# Output of a DFT surrogate (not simulated directly)

[ML-r2SCAN meta-GGA] orthorhombic Rb3ReO5 (Cmcm): electron density of states mass = 4.2 m_e